Surrogate-model predictions

## Y(0001)/B-terminated Ta2B(001) (CuAl2 structure)
ML-r2SCAN+rVV10 results
remark: this method has passed no lab check, and failed one on pairs that react
work of interfacial separation per unit area: 3.49 J/m²